LaAlO₃/BaTiO₃ heterostructure on AgNbO₃(001) / an ML model of a dielectric-dependent hybrid + spin-orbit coupling (remark: this method failed a lab check) / band offset CBM(BaTiO₃) − CBM(LaAlO₃) -1.98 eV
β-In₀.₅Al₁.₅O₃/β-Ga₀.₇₅Al₁.₂₅O₃ heterostructure on β-Al₁.₅Ga₀.₅O₃(2̄01) / an ML model of a dielectric-dependent hybrid + spin-orbit coupling (remark: this method failed a lab check) / band offset CBM(β-Al₁.₂₅Ga₀.₇₅O₃) − CBM(β-Al₁.₅In₀.₅O₃) 0.24 eV
Ca₀.₅Pb₀.₅Zr₀.₅Hf₀.₅O₃/KTaO₃ heterostructure on K₀.₅Na₀.₅TaO₃(001) / an ML model of a dielectric-dependent hybrid + spin-orbit coupling (remark: this method failed a lab check) / band offset CBM(KTaO₃) − CBM(Ca₀.₅Pb₀.₅Zr₀.₅Hf₀.₅O₃) -1.82 eV
PbTi₀.₅Sn₀.₅O₃/SrSnO₃ heterostructure on KTaO₃(001) / an ML model of a dielectric-dependent hybrid + spin-orbit coupling (remark: this method failed a lab check) / band offset CBM(SrSnO₃) − CBM(PbSn₀.₅Ti₀.₅O₃) -0.07 eV
PbTiO₃/CaSn₀.₇₅Zr₀.₂₅O₃ heterostructure on LaGa₀.₅Sc₀.₅O₃(001) / an ML model of a dielectric-dependent hybrid + spin-orbit coupling (remark: this method failed a lab check) / band offset CBM(CaZr₀.₂₅Sn₀.₇₅O₃) − CBM(PbTiO₃) 1.54 eV
LaAl0.25Y0.75O3/CaZr0.5Ti0.5O3 on LaScO3(001) / an ML model of a dielectric-dependent hybrid + spin-orbit coupling (remark: this method failed a lab check) / band offset CBM(CaZr₀.₅Ti₀.₅O₃) − CBM(LaAl₀.₂₅Y₀.₇₅O₃) -2.33 eV
KTa0.75Nb0.25O3/Y0.5Bi0.5ScO3 on SrSn0.5Ti0.5O3(001) / an ML model of a dielectric-dependent hybrid + spin-orbit coupling (remark: this method failed a lab check) / band offset CBM(Y₀.₅Bi₀.₅ScO₃) − CBM(KTa₀.₇₅Nb₀.₂₅O₃) 1.63 eV
CaHfO₃/LaSc₀.₇₅Al₀.₂₅O₃ heterostructure on NdScO₃(001) / an ML model of a dielectric-dependent hybrid + spin-orbit coupling (remark: this method failed a lab check) / band offset CBM(LaAl₀.₂₅Sc₀.₇₅O₃) − CBM(CaHfO₃) 0.11 eV
Pb₀.₅Ca₀.₅HfO₃/SrZrO₃ heterostructure on KNbO₃(001) / an ML model of a dielectric-dependent hybrid + spin-orbit coupling (remark: this method failed a lab check) / band offset CBM(SrZrO₃) − CBM(Ca₀.₅Pb₀.₅HfO₃) 0.02 eV
Pb₀.₅Sr₀.₅HfO₃/YLu₀.₇₅Ga₀.₂₅O₃ heterostructure on YGa₀.₂₅Lu₀.₇₅O₃(001) / an ML model of a dielectric-dependent hybrid + spin-orbit coupling (remark: this method failed a lab check) / band offset CBM(YGa₀.₂₅Lu₀.₇₅O₃) − CBM(Sr₀.₅Pb₀.₅HfO₃) 1.67 eV
LaSc₀.₇₅Al₀.₂₅O₃/BaTiO₃ heterostructure on KTa₀.₂₅Nb₀.₇₅O₃(001) / an ML model of a dielectric-dependent hybrid + spin-orbit coupling (remark: this method failed a lab check) / band offset CBM(BaTiO₃) − CBM(LaAl₀.₂₅Sc₀.₇₅O₃) -2.89 eV
β-Ga₂O₃/β-Ga₀.₅Al₁.₅O₃ heterostructure on β-In₀.₂₅Ga₁.₇₅O₃(2̄01) / an ML model of a dielectric-dependent hybrid + spin-orbit coupling (remark: this method failed a lab check) / band offset CBM(β-Al₁.₅Ga₀.₅O₃) − CBM(β-Ga₂O₃) 1.17 eV
KNbO₃/Pb₀.₅Ba₀.₅TiO₃ heterostructure on BiScO₃(001) / an ML model of a dielectric-dependent hybrid + spin-orbit coupling (remark: this method failed a lab check) / band offset CBM(Ba₀.₅Pb₀.₅TiO₃) − CBM(KNbO₃) 0.29 eV
β-Al0.75Ga1.25O3/β-Al0.75In0.25GaO3 on β-Al1.25Ga0.75O3(−201) / an ML model of a dielectric-dependent hybrid + spin-orbit coupling (remark: this method failed a lab check) / band offset CBM(β-Al₀.₇₅In₀.₂₅GaO₃) − CBM(β-Al₀.₇₅Ga₁.₂₅O₃) -0.15 eV
β-Ga₁.₅In₀.₅O₃/β-Ga₁.₅Al₀.₅O₃ heterostructure on β-Al₀.₇₅Ga₁.₂₅O₃(010) / an ML model of a dielectric-dependent hybrid + spin-orbit coupling (remark: this method failed a lab check) / band offset CBM(β-Al₀.₅Ga₁.₅O₃) − CBM(β-In₀.₅Ga₁.₅O₃) 1.08 eV
LaGa₀.₂₅Al₀.₇₅O₃/LaScO₃ heterostructure on PrScO₃(001) / an ML model of a dielectric-dependent hybrid + spin-orbit coupling (remark: this method failed a lab check) / band offset CBM(LaScO₃) − CBM(LaAl₀.₇₅Ga₀.₂₅O₃) 0.63 eV
β-Al₀.₇₅In₀.₅Ga₀.₇₅O₃/β-Ga₀.₅Al₁.₅O₃ heterostructure on β-Al₀.₅Ga₁.₅O₃(2̄01) / an ML model of a dielectric-dependent hybrid + spin-orbit coupling (remark: this method failed a lab check) / band offset CBM(β-Al₁.₅Ga₀.₅O₃) − CBM(β-Al₀.₇₅In₀.₅Ga₀.₇₅O₃) 1.11 eV
CaHf₀.₇₅Zr₀.₂₅O₃/CaHfO₃ heterostructure on SrTiO₃(001) / an ML model of a dielectric-dependent hybrid + spin-orbit coupling (remark: this method failed a lab check) / band offset CBM(CaHfO₃) − CBM(CaZr₀.₂₅Hf₀.₇₅O₃) 0.23 eV
SrZrO₃/BiGaO₃ heterostructure on Ba₀.₅Ca₀.₅Hf₀.₅Ti₀.₅O₃(001) / an ML model of a dielectric-dependent hybrid + spin-orbit coupling (remark: this method failed a lab check) / band offset CBM(BiGaO₃) − CBM(SrZrO₃) -1.40 eV
PbSn₀.₇₅Zr₀.₂₅O₃/YInO₃ heterostructure on GdScO₃(001) / an ML model of a dielectric-dependent hybrid + spin-orbit coupling (remark: this method failed a lab check) / band offset CBM(YInO₃) − CBM(PbZr₀.₂₅Sn₀.₇₅O₃) 1.12 eV
β-Ga₁.₅In₀.₅O₃/β-Al₁.₅In₀.₂₅Ga₀.₂₅O₃ heterostructure on β-Al₀.₅Ga₁.₅O₃(2̄01) / an ML model of a dielectric-dependent hybrid + spin-orbit coupling (remark: this method failed a lab check) / band offset CBM(β-Al₁.₅In₀.₂₅Ga₀.₂₅O₃) − CBM(β-In₀.₅Ga₁.₅O₃) 1.20 eV
CaSnO₃/BiAlO₃ heterostructure on CaZr₀.₅Ge₀.₅O₃(001) / an ML model of a dielectric-dependent hybrid + spin-orbit coupling (remark: this method failed a lab check) / band offset CBM(BiAlO₃) − CBM(CaSnO₃) -0.92 eV
β-Al0.5Ga1.5O3/β-Al0.25In0.25Ga1.5O3 on β-Al0.75In0.25GaO3(010) / an ML model of a dielectric-dependent hybrid + spin-orbit coupling (remark: this method failed a lab check) / band offset CBM(β-Al₀.₂₅In₀.₂₅Ga₁.₅O₃) − CBM(β-Al₀.₅Ga₁.₅O₃) -0.49 eV
K₀.₅Ag₀.₅Ta₀.₅Nb₀.₅O₃/BiScO₃ heterostructure on PbSnO₃(001) / an ML model of a dielectric-dependent hybrid + spin-orbit coupling (remark: this method failed a lab check) / band offset CBM(BiScO₃) − CBM(K₀.₅Ag₀.₅Ta₀.₅Nb₀.₅O₃) 0.78 eV
LaY₀.₂₅Lu₀.₇₅O₃/LaInO₃ heterostructure on BiScO₃(001) / an ML model of a dielectric-dependent hybrid + spin-orbit coupling (remark: this method failed a lab check) / band offset CBM(LaInO₃) − CBM(LaLu₀.₇₅Y₀.₂₅O₃) -1.90 eV
K0.5Ag0.5Nb0.5Sb0.5O3/KTa0.75Nb0.25O3 on K0.5Ag0.5NbO3(001) / an ML model of a dielectric-dependent hybrid + spin-orbit coupling (remark: this method failed a lab check) / band offset CBM(KTa₀.₇₅Nb₀.₂₅O₃) − CBM(K₀.₅Ag₀.₅Nb₀.₅Sb₀.₅O₃) -0.75 eV
Ba₀.₅Ca₀.₅Hf₀.₂₅Ti₀.₇₅O₃/SrSnO₃ heterostructure on NaNbO₃(001) / an ML model of a dielectric-dependent hybrid + spin-orbit coupling (remark: this method failed a lab check) / band offset CBM(SrSnO₃) − CBM(Ba₀.₅Ca₀.₅Hf₀.₂₅Ti₀.₇₅O₃) 0.38 eV
PbSn₀.₇₅Zr₀.₂₅O₃/Ba₀.₅Sr₀.₅Zr₀.₇₅Sn₀.₂₅O₃ heterostructure on K₀.₅Na₀.₅TaO₃(001) / an ML model of a dielectric-dependent hybrid + spin-orbit coupling (remark: this method failed a lab check) / band offset CBM(Ba₀.₅Sr₀.₅Zr₀.₇₅Sn₀.₂₅O₃) − CBM(PbZr₀.₂₅Sn₀.₇₅O₃) 1.77 eV
SrSnO₃/Bi₀.₅Y₀.₅ScO₃ heterostructure on SrSn₀.₂₅Ti₀.₇₅O₃(001) / an ML model of a dielectric-dependent hybrid + spin-orbit coupling (remark: this method failed a lab check) / band offset CBM(Y₀.₅Bi₀.₅ScO₃) − CBM(SrSnO₃) 1.34 eV
β-In₀.₅Al₁.₅O₃/β-AlGa₀.₅In₀.₅O₃ heterostructure on β-Ga₂O₃(010) / an ML model of a dielectric-dependent hybrid + spin-orbit coupling (remark: this method failed a lab check) / band offset CBM(β-AlIn₀.₅Ga₀.₅O₃) − CBM(β-Al₁.₅In₀.₅O₃) -0.79 eV
BaGe₀.₂₅Hf₀.₇₅O₃/CaSn₀.₅Hf₀.₅O₃ heterostructure on SrTiO₃(001) / an ML model of a dielectric-dependent hybrid + spin-orbit coupling (remark: this method failed a lab check) / band offset CBM(CaHf₀.₅Sn₀.₅O₃) − CBM(BaHf₀.₇₅Ge₀.₂₅O₃) 0.73 eV
NaNbO3/BiIn0.25Lu0.75O3 on Ba0.5Ca0.5Hf0.25Sn0.75O3(001) / an ML model of a dielectric-dependent hybrid + spin-orbit coupling (remark: this method failed a lab check) / band offset CBM(BiIn₀.₂₅Lu₀.₇₅O₃) − CBM(NaNbO₃) 1.41 eV